Machine-learning estimates, not calculations

a film of L12 Ni3Si(110) on cubic Pd3Sn(111) was studied in ML-r²SCAN+rVV10, where its work of separation W_sep equals 3.56 J/m^2.
P4/mmm MnAl(001) on Pnma PtGe(011) was studied in ML-r²SCAN+rVV10, where its work of separation W_sep equals 2.81 J/m^2.